Q: What does ML-HSE06 give for MgHg₂O₃ (space group No. 36)?
A: The predicted bandgap is 0.82 eV.

Task: estimate the ML-HSE06 result for Pd₂Au (space group No. 139).
Answer: predicted bandgap 0.00 eV

Q: What does ML-HSE06 give for CsBaLaIrO6 (space group F-43m)?
A: The predicted bandgap is 1.52 eV.

Q: What does ML-HSE06 give for CaSrDySbO₆ (space group No. 44) (remark: 4f levels left out)?
A: The predicted bandgap is 5.39 eV.

Q: What does ML-G0W0 with spin-orbit coupling give for SrSnP4N8 (space group Pc)?
A: The predicted bandgap is 4.82 eV.

Task: estimate the ML-HSE06 result for C₁₈H₆F₁₈N₂ (space group No. 2).
Answer: predicted bandgap 4.23 eV

Q: What does ML-HSE06 give for Rb₄₂Zn₅C₁₅N₉ (space group No. 136)?
A: The predicted bandgap is 0.00 eV.

Task: estimate the ML-HSE06 result for HgBF₄ (space group No. 166).
Answer: predicted bandgap 4.20 eV